Learned estimates of DFT results for possibly hypothetical materials (not calculations).

Crystal  Symmetry  System  Theory  Remark  Result
amorphous Co89P7B4  -  -  ML-r²SCAN  a learned potential made the glass  density ρ 8.5 g cm⁻³
orthorhombic LaFeO₃ (100)/mullite-type Bi₂Al₄O₉ (100) heterostructure  -  -  ML-r2SCAN+rVV10 with HSE06 band edges  -  VBO (LaFeO₃ relative to Bi₂Al₄O₉) 0.0 eV
NaLiBi2Se4  R-3m  N on Bi's site  an ML model of the study of a defect (r2SCAN+rVV10, against HSE06's band edges, with one trapped carrier's self-interaction removed)  further charges may be stable  defect formation energy E_f (EF at midgap, most favorable chemical potentials) 3.3 eV
Er₂OS₂  #62  (001) surface  ML-r²SCAN  4f levels left out  E_vac − E_VBM 6.5 eV
MgGeSi2P4  I-4  at 300 K  ML-r²SCAN  -  isotopically pure lattice thermal conductivity 20 W/(m K)
Pm-3m LaPb3(110) on Pm-3m BaSnO3(100), fit 3  -  -  ML-r2SCAN+rVV10 with HSE06 band edges  this method failed a lab check  electron Schottky barrier -0.6 eV
CdSr3S4  Pba2  -  ML-r2SCAN+rVV10  without LO-TO splitting  highest optical phonon frequency at Γ 287 cm⁻¹
C₂H₅O₃Re  #14  neutral O vacancy, O-rich  ML-r²SCAN  -  formation energy 3.7 eV
Sc3Fe2RhGe3  Amm2  (120) surface  ML-r²SCAN  -  surface energy per unit area 1.7 J/m^2
amorphous As83Y17 oxide  -  -  ML-r²SCAN  a learned potential made the glass  form. energy -2.1 eV atom⁻¹
CoMn₂(PO₄)₃  #70  -  ML-r2SCAN+U  -  electron effective mass 1.3 m_e
CdAlAsSe  P3m1  -  ML-r2SCAN+rVV10  -  r2SCAN-BTE orientationally averaged lattice thermal conductivity at 300 K in the isotopically pure limit 11 W/(m K)
K₁₅SrO(CN₂)₇(OH)  #8  -  ML-r2SCAN+rVV10  -  formation enthalpy -0.8 eV atom⁻¹
P63/mmc Zr(10-10) on Pmn21 Cu2HgSiSe4(010)  -  -  ML-r2SCAN+rVV10  this method failed a lab check  work of interfacial separation 2.8 J/m^2
Ti₄CdCoS₈  #164  -  ML-HSE06  -  estimated bandgap energy 0.0 eV
As₂Te₉  #155  -  ML-r²SCAN  -  electronic contribution to the dielectric constant from r2SCAN 21